compound	method	interface energy E_int [J/m2]
Mo on c-BN(110)	ML-r2SCAN	3.9
MgB₂ on top of Si(100)	ML-r2SCAN	1.1
TiCr₂ on top of β-Ga₂O₃(100)	ML-r2SCAN	-2.1
AuGa₂ on top of ZnS(110)	ML-r2SCAN	0.7